Estimates for ideal, clean interfaces

Fd-3m Si(100) on Fd-3m Ge(110) was studied in ML-estimated r²SCAN+rVV10, where its work of separation equals 2.28 J/m².
P63/mmc InSe(0001) on Pnnm InS(101) was studied in ML-estimated r²SCAN+rVV10, where its work of separation equals 0.28 J/m².
Within ML-estimated r²SCAN+rVV10, orthorhombic Ru2Si(100) deposited on tetragonal Zr5Te4(110) is found to have a work of separation of 2.7 J/m².
orthorhombic Nb3B4(001) deposited on rhombohedral NiS(10-11) was studied in ML-estimated r²SCAN+rVV10, where its work of separation equals 3.47 J/m².
Within ML-estimated r²SCAN+rVV10, B2 YAg(111) deposited on B2 TiRe(111) is found to have a work of separation of 3.52 J/m².
I4/mmm Pt2Si(101) on Fm-3m Rb2PtCl6(100) was studied in ML-estimated r²SCAN+rVV10 (remark: this method failed a lab check: work of separation), where its work of separation equals 0.38 J/m².
R3m GeTe(11-20) on Pm-3m CsPbBr3(100) was studied in ML-estimated r²SCAN+rVV10, where its work of separation equals 0.33 J/m².
Within ML-estimated r²SCAN+rVV10, tetragonal Pt3Ge(101) deposited on rhombohedral AlF3(10-11) (remark: this method failed a lab check: work of separation) is found to have a work of separation of 0.39 J/m².
orthorhombic Pt2Ge3(100) deposited on tetragonal HfSiS(001) was studied in ML-estimated r²SCAN+rVV10, where its work of separation equals 1 J/m².
cubic Cu3NbSe4(100) deposited on cubic NaBr(100) was studied in ML-estimated r²SCAN+rVV10, where its work of separation equals 0.51 J/m².
Within ML-estimated r²SCAN+rVV10, Pnnm FeAs2(001) on Fd-3m Ge(110) is found to have a work of separation of 1.87 J/m².
cubic AlAs(110) deposited on hexagonal CaIn2P2(10-10) was studied in ML-estimated r²SCAN+rVV10, where its work of separation equals 0.94 J/m².
orthorhombic Cu2SnTe3(101) deposited on orthorhombic FeAl6(001) was studied in ML-estimated r²SCAN+rVV10, where its work of separation equals 1.65 J/m².
Pnma ScAlO3(110) on P-3c1 Mg4Nb2O9(0001) was studied in ML-estimated r²SCAN+rVV10, where its work of separation equals 1.75 J/m².
Within ML-estimated r²SCAN+rVV10, Pm-3n W(110) on R-3m TlBiS2(10-14) (remark: this method failed a lab check: work of separation) is found to have a work of separation of 3.08 J/m².
cubic PtAl(100) deposited on ferroelectric orthorhombic ZrO2(110) was studied in ML-estimated r²SCAN+rVV10 (remark: this method failed a lab check: work of separation), where its work of separation equals 1.71 J/m².